Estimated by a model fitted to DFT

surrogate r²SCAN+rVV10 gives C2/m CuAl(11-2) on P6322 Ni3N(10-11) a work of separation of 4.36 J/m². surrogate r²SCAN+rVV10 predicts that cubic TiRu (111) on tetragonal Cr5B3 (112) has a work of separation of 4.72 J/m².